Surrogate-model predictions

When Pm-3m TbZn(100) on I41/amd YSi2(101) is calculated with surrogate r2SCAN+rVV10, the work of separation per unit area is 2.64 J m-2.

We ran surrogate r2SCAN+rVV10 on tetragonal AuI (001) covered by cubic ScS (100) (remark: this method failed a lab check: work of separation) and found that its work of separation per unit area is 0.44 J m-2.

When rhombohedral NaYS2 (10-14) covered by cubic Ca (100) is calculated with surrogate r2SCAN+rVV10 (remark: this method failed a lab check: work of separation), the work of separation per unit area is 0.99 J m-2.

We ran surrogate r2SCAN+rVV10 on rhombohedral KLuS2 (10-11) covered by hexagonal Co (0001) (remark: this method failed a lab check: work of separation) and found that its work of separation per unit area is 1.04 J m-2.